Estimated by a model fitted to DFT

At the estimated r²SCAN+rVV10 level, the SrMoO3(110)/CuPd(110) interface (remark: this method has passed no lab check, and failed one on pairs that react) shows an interfacial cleavage energy of 1.67 J m⁻².

At the estimated r²SCAN+rVV10 level, I4/mcm Mo5Si3(101) with a Fm-3m LaS(100) overlayer shows a work of separation (WoS) of 1.9 J m⁻².

According to estimated r²SCAN+rVV10, I4/mcm Fe2B(101) with a C2/m NbAs2(20-1) overlayer has a work of separation (WoS) of 2.74 J m⁻².

According to estimated r²SCAN+rVV10, C2/m TiO(001) with a Pm-3m FeCo(110) overlayer has a work of separation (WoS) of 3.08 J m⁻².

According to estimated r²SCAN+rVV10, Cmc21 WP2(010) with a Fd-3m LaNi2(100) overlayer has a work of separation (WoS) of 2.94 J m⁻².

At the estimated r²SCAN+rVV10 level, the NbSi2(11−21)/Sn(100) interface (remark: this method has passed no lab check, and failed one on pairs that react) shows an interfacial cleavage energy of 1.76 J m⁻².

According to estimated r²SCAN+rVV10, Fm-3m VN(100) with a Pnnm PtGe2(010) overlayer has a work of separation (WoS) of 1.63 J m⁻².

At the estimated r²SCAN+rVV10 level, P-3m1 PtTe2(0001) with a Pm-3m Fe4N(111) overlayer shows a work of separation (WoS) of 1.9 J m⁻².

According to estimated r²SCAN+rVV10, Pmn21 AgCd2GaS4(110) with a P4132 Mo3Al2C(100) overlayer (remark: this method failed a lab check: work of separation) has a work of separation (WoS) of 1.68 J m⁻².

According to estimated r²SCAN+rVV10, Immm V3B4(001) with a P213 PtAl(100) overlayer has a work of separation (WoS) of 3.74 J m⁻².

According to estimated r²SCAN+rVV10, Cmcm Al2TiO5(010) with a F-43m BeS(110) overlayer has a work of separation (WoS) of 0.59 J m⁻².

According to estimated r²SCAN+rVV10, Im-3m Na(110) with a Fd-3m LiZn(111) overlayer has a work of separation (WoS) of 0.63 J m⁻².

At the estimated r²SCAN+rVV10 level, P63/mmc SrAgP(0001) with a R-3m Bi(01-15) overlayer (remark: this method failed a lab check: work of separation) shows a work of separation (WoS) of 1.14 J m⁻².

At the estimated r²SCAN+rVV10 level, P-4m2 InGaP2(100) [zincblende (110)] with a Fd-3m NdPt2(110) overlayer (remark: this method failed a lab check: work of separation) shows a work of separation (WoS) of 2.17 J m⁻².

At the estimated r²SCAN+rVV10 level, R-3m KPrO2(10-14) on Fm-3m Na2O(110) shows a work of separation (WoS) of 0.84 J m⁻².

At the estimated r²SCAN+rVV10 level, I-42d CuAlTe2(001) on Pnma YF3(010) shows a work of separation (WoS) of 0.21 J m⁻².

At the estimated r²SCAN+rVV10 level, P6/mmm YCu5(0001) with an Im-3m Ta(100) overlayer shows a work of separation (WoS) of 3.61 J m⁻².

At the estimated r²SCAN+rVV10 level, Fm-3m Co(100) with a Cmcm ZrGe2(021) overlayer shows a work of separation (WoS) of 3.03 J m⁻².

At the estimated r²SCAN+rVV10 level, P63mc AlN(11-20) with a P6222 NbGe2(10-11) overlayer (remark: this method failed a lab check: work of separation) shows a work of separation (WoS) of 1.87 J m⁻².

According to estimated r²SCAN+rVV10, C2/m CoGe(100) with an I4/mmm TiAl3(112) overlayer has a work of separation (WoS) of 3.1 J m⁻².

At the estimated r²SCAN+rVV10 level, R-3m SmSI(0001) with a P63/m Si3N4(0001) overlayer shows a work of separation (WoS) of 0.56 J m⁻².

At the estimated r²SCAN+rVV10 level, Imm2 SrSi6N8(010) with a Fddd RuAl2(001) overlayer shows a work of separation (WoS) of 2.32 J m⁻².

At the estimated r²SCAN+rVV10 level, Fm-3m Al(100) with a Pm-3m MgAu(110) overlayer shows a work of separation (WoS) of 1.91 J m⁻².

According to estimated r²SCAN+rVV10, Fd-3m LaMg2(110) on Pm-3m LaMg(100) has a work of separation (WoS) of 1.55 J m⁻².

At the estimated r²SCAN+rVV10 level, Fd-3m NdPt2(100) on F-43m ZnS(100) (remark: this method failed a lab check: work of separation) shows a work of separation (WoS) of 2.37 J m⁻².

According to estimated r²SCAN+rVV10, Fm-3m LaS(100) with a P63/mmc PtSb(10-10) overlayer has a work of separation (WoS) of 1.48 J m⁻².

According to estimated r²SCAN+rVV10, R-3m NaLuS2(10-14) with a Pnnm In4Se3(100) overlayer has a work of separation (WoS) of 0.72 J m⁻².

At the estimated r²SCAN+rVV10 level, I4/mcm Hf2Si(001) with a P4/mmm TaRu(101) overlayer shows a work of separation (WoS) of 4.24 J m⁻².

At the estimated r²SCAN+rVV10 level, P-3m1 ZrSe2(0001) with a Fm-3m Co2FeAl(111) overlayer (remark: this method failed a lab check: work of separation) shows a work of separation (WoS) of 1.81 J m⁻².

According to estimated r²SCAN+rVV10, Fm-3m Cs2SnCl6(110) with a Fm-3m HfO2(110) overlayer has a work of separation (WoS) of 0.39 J m⁻².

At the estimated r²SCAN+rVV10 level, I41md NbP(001) with a P4/mmm TiAl(101) overlayer shows a work of separation (WoS) of 4.02 J m⁻².

At the estimated r²SCAN+rVV10 level, P63mc ZnS(0001)A [4H polytype] with a P-3m1 Nd2O2Se(0001) overlayer shows a work of separation (WoS) of 0.6 J m⁻².